Every entry in this file is a machine-learned estimate of what the listed functional would return, not a calculated or measured result. Some random noise has been added.

The table lists the estimated HSE06 pair dissociation energy (energy needed to split the neutral pair into isolated neutral defects) for a pair of adjacent defects in TiO2 (I41/amd) comprising B on the Ti sublattice and substitutional Re on the Ti site as about 1.5 eV.
With the estimated r2SCAN functional, the best-site segregation energy for Si on a host lattice site at the interface that Ge(111) forms with Bi (arsenic type) (remark: an idealized interface) works out to 0.0 eV.
We report the estimated r2SCAN+rVV10 separation energy per unit area (after relaxation, impurity kept on the side that minimizes the energy) for an interface holding an amount of S equivalent to 0.56 ML between RuAl(110) and aluminium diboride-type YB2(10-11) (remark: this method has passed no lab check, and failed one on pairs that react) as 1.9 J/m².
Density functional theory with estimated r2SCAN puts the segregation energy per atom (most stable interface position minus a position inside the semiconductor) for Mo at an interstitial site placed at the Pd (fcc)-on-Si(001) interface (remark: an idealized interface) at -1.9 eV.
At the estimated HSE06 level, the stepwise interstitial binding energy for the complex formed when an interstitial Ti atom joins a single Sb2V defect in Ge (Fd-3m) (remark: all defects neutral) is about 2.41 eV.
Here the total complex binding energy (summed formation energies of the neutral constituents minus that of the neutral cluster) for a complex of one vacancy and one B and one Ge on adjoining lattice sites in silicon is given by estimated HSE06 as 1.2 eV.
Next is Fe at an interstitial site in the first coordination shell of the F_i defect in bixbyite Y2O3, where estimated HSE06 puts the pair binding energy (neutral charge states, negative if unbound) at 4.01 eV.
Here the association energy (energy released on pairing, with all species neutral) for the nearest-neighbour configuration of the Sn_Si substitutional defect and one Pt atom in place of a host Ge atom in SiGe is given by estimated HSE06 as about 0.0 eV.
Estimated HSE06 binding energy (cost of moving the two defects far apart, all species neutral) for Ba substituting for Ge with the Na-on-Ge substitution as its nearest neighbour in SiGe, ordered as zinc blende (the real alloy is random): about 2.8 eV.
The estimated HSE06 functional places the defect-pair binding energy (all species neutral, positive for attraction) for silicon with substitutional Na sitting right next to a single Hf interstitial at about 3.1 eV.
Here the binding energy (cost of moving the two defects far apart, all species neutral) for a complex of a single H interstitial and Na at a site normally held by Ga at nearest-neighbour separation in zinc-blende GaAs is given by estimated HSE06 as 2.09 eV.
[estimated r2SCAN+rVV10] The relaxed work of separation for Au(111) bonded to pseudobrookite-type Ta3N5(011) with H at a coverage of 0.60 ML in between (remark: this method failed its lab check) is about 0.27 J/m².
